triclinic Ba3I2O5Si2 (P1, #1) was studied in ML-r2SCAN+rVV10, where its shear modulus equals 16.5 GPa.